film of SrBi2O4(100) on InP(110), coincidence cell 2 by ML-r²SCAN+rVV10 with HSE06 band edges => hole barrier from SrBi2O4 into InP -1.52 eV
film of KPrTe2(0001) on Li2PdO2(001) by ML-r²SCAN+rVV10 with HSE06 band edges (remark: 4f levels left out) => hole barrier from KPrTe2 into Li2PdO2 1.44 eV
film of ZnGeAs2(101) on Ag2BaGeS4(001) by ML-r²SCAN+rVV10 with HSE06 band edges => hole barrier from ZnGeAs2 into Ag2BaGeS4 0.50 eV
film of LuTaO4(010) on CaCl2(010) by ML-r²SCAN+rVV10 with HSE06 band edges => hole barrier from LuTaO4 into CaCl2 -0.63 eV
film of tetragonal ZrO2(100) on cubic GeSe(110) by ML-r²SCAN+rVV10 with HSE06 band edges => hole barrier from ZrO2 into GeSe -4.13 eV
film of SiS2(100) on tetragonal PbTiO3(100) by ML-r²SCAN+rVV10 with HSE06 band edges => hole barrier from SiS2 into PbTiO3 -1.37 eV
P42/mnm ZnF2(110) on R3m MoS2(0001) by ML-r²SCAN+rVV10 with HSE06 band edges => hole barrier from ZnF2 into MoS2 -4.61 eV
film of hexagonal CdS(10-10) on Cs2PtC2(11-20) by ML-r²SCAN+rVV10 with HSE06 band edges => hole barrier from CdS into Cs2PtC2 -1.80 eV
film of PtF4(110) on BiFeO3(11-20) by ML-r²SCAN+rVV10 with HSE06 band edges => hole barrier from PtF4 into BiFeO3 -0.62 eV
film of MgO(100) on SrF2(110) by ML-r²SCAN+rVV10 with HSE06 band edges => hole barrier from MgO into SrF2 3.42 eV
film of Sr3P2O8(01-12) on ScAl3N4(010) [wurtzite (11-20)] by ML-r²SCAN+rVV10 with HSE06 band edges => hole barrier from Sr3P2O8 into ScAl3N4 -1.97 eV
film of SnO(001) on SrNb2O6(010) by ML-r²SCAN+rVV10 with HSE06 band edges => hole barrier from SnO into SrNb2O6 3.25 eV
film of BeAl2O4(101) on CuInSe2(101) by ML-r²SCAN+rVV10 with HSE06 band edges => hole barrier from BeAl2O4 into CuInSe2 -3.35 eV
film of GaP(100) on B6O(10-11) by ML-r²SCAN+rVV10 with HSE06 band edges => hole barrier from GaP into B6O 0.41 eV
film of Ba3W2O9(11-20) on CdTe(100), coincidence cell 2 by ML-r²SCAN+rVV10 with HSE06 band edges => hole barrier from Ba3W2O9 into CdTe -2.14 eV
film of AlF3(10-11) on YNiSb(110) by ML-r²SCAN+rVV10 with HSE06 band edges => hole barrier from AlF3 into YNiSb -7.25 eV
film of CrI3(0001) on BiNbO4(010) by ML-r²SCAN+rVV10 with HSE06 band edges => hole barrier from CrI3 into BiNbO4 -0.05 eV
Pnma YF3(101) on R-3m RbTbSe2(0001), fit 3 by ML-r²SCAN+rVV10 with HSE06 band edges (remark: 4f levels left out) => hole barrier from YF3 into RbTbSe2 -7.25 eV
film of CuGaS2(101) on CdTe(110) by ML-r²SCAN+rVV10 with HSE06 band edges => hole barrier from CuGaS2 into CdTe -0.12 eV
film of CaBr2(010) on Ba3SiO5(110) by ML-r²SCAN+rVV10 with HSE06 band edges => hole barrier from CaBr2 into Ba3SiO5 -0.86 eV
film of trigonal La2O3(0001) on Si3Ge(210) [diamond structure (310)] by ML-r²SCAN+rVV10 with HSE06 band edges => hole barrier from La2O3 into Si3Ge -3.26 eV
film of Se(10-10) on PbS(100) by ML-r²SCAN+rVV10 with HSE06 band edges => hole barrier from Se into PbS -0.87 eV
Pbcn MgNb2O6(100) on F-43m InP(110) by ML-r²SCAN+rVV10 with HSE06 band edges => hole barrier from MgNb2O6 into InP -2.51 eV
film of Sr3SiO5(101) on BaGeF6(11-20) by ML-r²SCAN+rVV10 with HSE06 band edges => hole barrier from Sr3SiO5 into BaGeF6 4.48 eV
F-43m BP(110) on Fm-3m Mg2Sn(111) by ML-r²SCAN+rVV10 with HSE06 band edges => hole barrier from BP into Mg2Sn -1.00 eV
film of NaInSe2(11-20) on La2SiO5(100) by ML-r²SCAN+rVV10 with HSE06 band edges => hole barrier from NaInSe2 into La2SiO5 1.70 eV
film of HgCdTe2(001) [zincblende (100)] on Ca3SnO(110) by ML-r²SCAN+rVV10 with HSE06 band edges => hole barrier from HgCdTe2 into Ca3SnO -1.25 eV
I4/mmm Sr2TiO4(001) on I4/mmm Cs2HgO2(001), fit 2 by ML-r²SCAN+rVV10 with HSE06 band edges => hole barrier from Sr2TiO4 into Cs2HgO2 0.15 eV
film of SiGe(110) on Cu2MgSiS4(010) by ML-r²SCAN+rVV10 with HSE06 band edges => hole barrier from SiGe into Cu2MgSiS4 1.33 eV
film of Li3TaO4(001) on InGaN2(010) [wurtzite (10-10)], coincidence cell 2 by ML-r²SCAN+rVV10 with HSE06 band edges => hole barrier from Li3TaO4 into InGaN2 -2.08 eV
film of KPrS2(10-14) on hexagonal BN(0001) by ML-r²SCAN+rVV10 with HSE06 band edges (remark: 4f levels left out) => hole barrier from KPrS2 into BN 1.51 eV
film of tetragonal GeO2(100) on CaSb2O6(10-12) by ML-r²SCAN+rVV10 with HSE06 band edges => hole barrier from GeO2 into CaSb2O6 0.20 eV